Machine-learning estimates:

[ML-r2SCAN+rVV10] CsGeH2 (Pmmn): predicted bandgap = 1.13 eV
[ML-HSE06] HfV2O6 (P4/mcc): ε∞ = 5.49
[ML-r²SCAN] CaCo2 (P6_3/mmc), neutral cobalt vacancy defect, cobalt chemical potential at its upper limit: formation enthalpy = 0.66 eV
[ML-r²SCAN] a-Si0.58Al0.42O1.09N0.467 (remark: a learned potential made the glass): formation energy E_f = -2.35 eV atom⁻¹
[ML-r2SCAN+rVV10 with HSE06 band edges] Cu2CdGeTeSe3 (Cm), yttrium on the copper site (remark: further charges may be stable): donor level (+1/0) above Ev = 0.72 eV
[ML-r2SCAN+rVV10 with HSE06 band edges] AgAl3P2Te2 (P-4m2), aluminum vacancy defect, at the allowed chemical potentials that minimize its formation energy (remark: further charges may be stable): defect formation energy at mid-gap = 1.70 eV
[ML-r2SCAN with hybrid band edges] a-Ga0.7Zr0.3O1.65/germanium heterojunction (remark: a learned potential made the glass; this method failed a lab check): conduction-edge offset (barrier for electrons) = 1.15 eV
[ML-r2SCAN+rVV10 with HSE06 band edges] cubic cobalt (111) on a tin selenide (010) (Cmcm) substrate (remark: this method failed a lab check): electron injection barrier = -0.01 eV
[ML-r2SCAN+rVV10] calcium (001) on top of zinc oxide (10−10) (remark: this method failed a lab check): interface separation energy = 1.94 J/m2
[ML-r²SCAN] MgCu3Ti4O12 (Im-3), calculated at 300 K: lattice thermal conductivity κ_pure of isotopically pure material = 3.6 W/mK
[ML-r2SCAN+rVV10] R-3m CdCN2(01-12) on P63/mmc MoTe2(0001), fit 2 (remark: this method failed a lab check): work of separation per unit area = 0.38 J/m2
[ML-r²SCAN] MgHf(BO3)2 (R-3), calculated at 300 K: lattice thermal conductivity κ_pure of isotopically pure material = 9.7 W/mK
[ML-r2SCAN+rVV10] Rb2WS4(001) surface (Pnma), from the bulk band edges: ionization potential (IP) = 5.21 eV
[ML-HSE06] BiCaO2Cl (C2/m): predicted bandgap = 4.63 eV
[ML-r2SCAN+U] Cs2Ce(BO3)2(0001) surface (R-3m): γ_surf = 0.24 J/m2
[ML-r²SCAN] interface between CaPb3 and zinc oxide (000-1): interfacial energy γ = -0.96 J/m2